Approximate values: calculated results with some random noise added.

Within the approximate HSE06+SOC approximation, the E_c(second layer) - E_c(first layer) for the magnesium selenide/Zn₀.₅₆₂₅Cd₀.₄₃₇₅Se interface (substrate: InP(001)) takes the value about -0.81 eV.
We report the approximate r2SCAN with HSE06 band edges electron injection barrier for TiB2 on InGaP2(001) (remark: this method failed a lab check: a barrier's change between two contacts on one III–V crystal; this method failed a lab check: a barrier's change between two nitrides or other such compounds on Si or Ge) as about 1.0 eV.
Within approximate LDA (Quantum ESPRESSO, on a learned potential's structure), the grain boundary segregation energy per defect for the Ru (10-11) GB with S at both interstitial site 1 and the small-volume substitutional site comes to -1.59 eV.
The table lists the approximate r2SCAN metastable (3-/2-) thermodynamic transition level above the valence band edge for Sr on Zr's site next to Y on Zr's site in monoclinic ZrO2 (P21/c) as about 0.8 eV.
Entry for a vertical zirconium disulfide/PtSeTe heterostructure of monolayers (remark: unreliable, as it has next to no gap): approximate r2SCAN+rVV10 with HSE06 band edges E_c(top layer) - E_c(bottom layer) = about -0.96 eV.
With the approximate r2SCAN (VASP, relaxed) functional, the energy change on segregation from the bulk for substitutional As on Si site 1 of plane 2, with 4 Si nearest neighbors, in sample 1 of an amorphous Ti₀.₃₃Si₀.₆₇ contact to Si works out to about -0.43 eV.
If you need the E_mig within the (0 0 1) plane for Ni diffusing interstitially in La₂O₃ (No. 164, hexagonal, 2+ charge state, unpaired electrons: 2) (remark: The lowest form's or the saddle's largest moves, in the smaller cell and then in HSE06, add up to over 0.8 Å, so HSE06's value is less sure), approximate HSE06 gives 0.51 eV.
[approximate r2SCAN] The energy to move the dopant from the silicon interior to the Si₀.₅Ge₀.₅ interior for interstitial sodium at the interface of Si₀.₅Ge₀.₅ grown on (111)-oriented silicon (1.95×10¹⁴ per cm²) (remark: the alloy is an ordered stand-in) is about -0.19 eV.
Within the approximate r2SCAN approximation, the free energy of grain boundary segregation for Cl in Pd at 550 K takes the value about -0.7 eV.
Approximate HSE06 pairing energy for Mg(Hf)¹⁺ + Sr(Hf)⁰ -> (Mg(Hf)-Sr(Hf))¹⁺ (isolated defects minus complex) for a Sr(Hf)-Mg(Hf) pair in monoclinic HfO₂ (No. 14) (remark: the host may rearrange around Mg_Hf–Sr_Hf(+1); a lower state of Mg_Hf–Sr_Hf(+1) may be missing; the host may rearrange around Mg_Hf(+1); the host may rearrange around Sr_Hf(0)): 1.50 eV.
Applied to a Liᵢ-C(O) pair in beta-Ga₂O₃ (No. 12), approximate HSE06 gives the metastable (1+/2+) thermodynamic transition level below the conduction band edge as 2.30 eV.
In this work, the migration barrier for 3D diffusion for Sb migration by the interstitial mechanism in Ge (Fd-3m, diamond-cubic, charge +1) at the approximate HSE06 level is about 1.2 eV.
This section concerns a Σ11(113) grain boundary in cobalt with hydrogen occupying interstitial position 1, whose grain boundary segregation energy per defect in approximate r2SCAN is about -0.1 eV.
